ML-HSE06 with spin–orbit coupling predicts that Al0.3125Ga0.6875N/In0.125Al0.625Ga0.25N on In0.125Ga0.875N(0001) (remark: this method failed a lab check) has an electron barrier from the first layer into the second of 0.02 eV.

ML-HSE06 with spin–orbit coupling predicts that the Hg$_{x}$Cd$_{1-x}$S (x = 0.4375)/ZnSe$_{1-x}$Te$_{x}$ (x = 0.3125) interface on ZnS$_{0.0625}$Se$_{0.8125}$Te$_{0.125}$(110) (remark: this method failed a lab check) has an electron barrier from the first layer into the second of 1.28 eV.

ML-HSE06 with spin–orbit coupling gives the Al$_{0.5}$Ga$_{0.5}$As$_{0.5625}$P$_{0.4375}$/Zn$_{0.6875}$Cd$_{0.3125}$S$_{0.8125}$Te$_{0.1875}$ interface on GaAs(110) (remark: this method failed a lab check) an electron barrier from the first layer into the second of -0.47 eV.

ML-HSE06 with spin–orbit coupling predicts that the GaAs$_{1-x}$Sb$_{x}$ (x = 0.375)/Hg$_{x}$Zn$_{1-x}$Te (x = 0.0625) interface on GaSb(110) (remark: this method failed a lab check) has an electron barrier from the first layer into the second of 1.24 eV.

ML-HSE06 with spin–orbit coupling gives the InAs$_{1-x}$P$_{x}$ (x = 0.875)/In$_{0.625}$Al$_{0.25}$Ga$_{0.125}$As$_{0.5625}$Sb$_{0.4375}$ interface on GaAs(110) (remark: this method failed a lab check) an electron barrier from the first layer into the second of -0.03 eV.

ML-HSE06 with spin–orbit coupling predicts that the In$_{0.25}$Ga$_{0.75}$As$_{0.3125}$Sb$_{0.6875}$/Al$_{0.0625}$Ga$_{0.9375}$As$_{0.125}$Sb$_{0.875}$ interface on In$_{0.0625}$Ga$_{0.9375}$Sb(001) (remark: this method failed a lab check) has an electron barrier from the first layer into the second of 0.27 eV.

ML-HSE06 with spin–orbit coupling predicts that the Zn$_{x}$Cd$_{1-x}$Se (x = 0.3125)/indium phosphide interface on AlP(001) (remark: this method failed a lab check) has an electron barrier from the first layer into the second of 0.24 eV.

ML-HSE06 with spin–orbit coupling gives the Al$_{x}$Ga$_{1-x}$N (x = 0.8125)/Mg$_{0.25}$Cd$_{0.0625}$Zn$_{0.6875}$O interface on GaN(0001) (remark: this method failed a lab check) an electron barrier from the first layer into the second of -1.24 eV.

ML-HSE06 with spin–orbit coupling predicts that the MgS$_{1-x}$Te$_{x}$ (x = 0.0625)/In$_{0.25}$Al$_{0.75}$As$_{0.75}$P$_{0.25}$ interface on Zn$_{0.5}$Mg$_{0.5}$Se(110) (remark: this method failed a lab check) has an electron barrier from the first layer into the second of -0.08 eV.

ML-HSE06 with spin–orbit coupling predicts that the AlP$_{1-x}$Sb$_{x}$ (x = 0.125)/Al$_{x}$Ga$_{1-x}$P (x = 0.5625) interface on GaAs(001) (remark: this method failed a lab check) has an electron barrier from the first layer into the second of 0.12 eV.

ML-HSE06 with spin–orbit coupling predicts that the Al$_{x}$Ga$_{1-x}$As (x = 0.875)/Si$_{1-x}$Ge$_{x}$ (x = 0.125) interface on In$_{0.3125}$Ga$_{0.6875}$P(110) (remark: this method failed a lab check) has an electron barrier from the first layer into the second of -0.20 eV.

ML-HSE06 with spin–orbit coupling predicts that the GaAs$_{1-x}$Sb$_{x}$ (x = 0.3125)/AlAs$_{1-x}$Sb$_{x}$ (x = 0.3125) interface on InP(001) (remark: this method failed a lab check) has an electron barrier from the first layer into the second of 0.41 eV.

ML-HSE06 with spin–orbit coupling gives the In$_{0.125}$Ga$_{0.875}$As$_{0.8125}$P$_{0.1875}$/In$_{0.125}$Ga$_{0.875}$As$_{0.5625}$P$_{0.4375}$ interface on GaAs(001) (remark: this method failed a lab check) an electron barrier from the first layer into the second of 0.14 eV.

ML-HSE06 with spin–orbit coupling predicts that the Si$_{1-x}$Ge$_{x}$ (x = 0.375)/Si$_{0.6875}$Ge$_{0.1875}$Sn$_{0.125}$ interface on Si(110) (remark: this method failed a lab check) has an electron barrier from the first layer into the second of -0.28 eV.

ML-HSE06 with spin–orbit coupling predicts that GaP/ZnS0.5Se0.3125Te0.1875 on Si0.09375Ge0.90625(110) (remark: this method failed a lab check) has an electron barrier from the first layer into the second of -0.02 eV.

ML-HSE06 with spin–orbit coupling predicts that the Si$_{1-x}$Ge$_{x}$ (x = 0.5)/Zn$_{x}$Mg$_{1-x}$S (x = 0.75) interface on Si(001) (remark: this method failed a lab check) has an electron barrier from the first layer into the second of 0.20 eV.

ML-HSE06 with spin–orbit coupling gives the indium phosphide/Zn$_{x}$Cd$_{1-x}$Te (x = 0.5625) interface on InP(001) (remark: this method failed a lab check) an electron barrier from the first layer into the second of 0.82 eV.

ML-HSE06 with spin–orbit coupling gives the In$_{0.125}$Al$_{0.875}$As$_{0.25}$Sb$_{0.75}$/aluminum antimonide interface on GaSb(001) (remark: this method failed a lab check) an electron barrier from the first layer into the second of 0.08 eV.

ML-HSE06 with spin–orbit coupling predicts that the gallium antimonide/Al$_{0.4375}$Ga$_{0.5625}$As$_{0.9375}$Sb$_{0.0625}$ interface on InP(001) (remark: this method failed a lab check) has an electron barrier from the first layer into the second of -0.27 eV.

ML-HSE06 with spin–orbit coupling gives the Si$_{1-x}$Ge$_{x}$ (x = 0.75)/Si$_{1-x}$Ge$_{x}$ (x = 0.03125) interface on GaAs(001) (remark: this method failed a lab check) an electron barrier from the first layer into the second of -0.65 eV.

ML-HSE06 with spin–orbit coupling gives the In$_{x}$Al$_{1-x}$P (x = 0.25)/In$_{0.375}$Al$_{0.625}$As$_{0.75}$Sb$_{0.25}$ interface on In$_{0.75}$Al$_{0.25}$P(001) (remark: this method failed a lab check) an electron barrier from the first layer into the second of 0.37 eV.

ML-HSE06 with spin–orbit coupling predicts that In0.625Ga0.375P/Al0.25Ga0.75P0.6875Sb0.3125 on Al0.6875Ga0.3125P(001) (remark: this method failed a lab check) has an electron barrier from the first layer into the second of -0.04 eV.

ML-HSE06 with spin–orbit coupling gives the Al$_{x}$Ga$_{1-x}$N (x = 0.5625)/In$_{x}$Al$_{1-x}$N (x = 0.0625) interface on GaN(0001) (remark: this method failed a lab check) an electron barrier from the first layer into the second of 0.32 eV.

ML-HSE06 with spin–orbit coupling gives the Al$_{0.625}$Ga$_{0.375}$P$_{0.375}$Sb$_{0.625}$/Cd$_{0.875}$Mg$_{0.125}$S$_{0.8125}$Te$_{0.1875}$ interface on InP(110) (remark: this method failed a lab check) an electron barrier from the first layer into the second of -0.81 eV.

ML-HSE06 with spin–orbit coupling gives the In$_{0.3125}$Ga$_{0.6875}$As$_{0.5625}$P$_{0.4375}$/germanium interface on GaAs(001) (remark: this method failed a lab check) an electron barrier from the first layer into the second of 0.02 eV.

ML-HSE06 with spin–orbit coupling gives Al0.0625Ga0.9375P/Zn0.375Cd0.625S0.9375Se0.0625 on GaAs(001) (remark: this method failed a lab check) an electron barrier from the first layer into the second of -0.41 eV.

ML-HSE06 with spin–orbit coupling gives In0.375Ga0.625As0.5Sb0.5/Si0.9375Ge0.0625 on GaSb(001) (remark: this method failed a lab check) an electron barrier from the first layer into the second of -0.40 eV.

ML-HSE06 with spin–orbit coupling predicts that the Zn$_{0.4375}$Mg$_{0.5625}$S$_{0.5625}$Te$_{0.4375}$/AlAs$_{1-x}$Sb$_{x}$ (x = 0.6875) interface on GaAs(001) (remark: this method failed a lab check) has an electron barrier from the first layer into the second of -0.27 eV.

ML-HSE06 with spin–orbit coupling predicts that InAs0.125P0.875/AlAs0.6875Sb0.3125 on InP(001) (remark: this method failed a lab check) has an electron barrier from the first layer into the second of 0.55 eV.

ML-HSE06 with spin–orbit coupling predicts that GaAs0.1875Sb0.8125/AlSb on In0.625Al0.375As(001) (remark: this method failed a lab check) has an electron barrier from the first layer into the second of 0.22 eV.

ML-HSE06 with spin–orbit coupling predicts that Al0.875Ga0.125As/ZnSe on InAs(001) (remark: this method failed a lab check) has an electron barrier from the first layer into the second of -0.21 eV.

ML-HSE06 with spin–orbit coupling gives Si0.96875Ge0.03125/Si0.1875Ge0.8125 on Si0.6875Ge0.3125(001) (remark: this method failed a lab check) an electron barrier from the first layer into the second of 0.48 eV.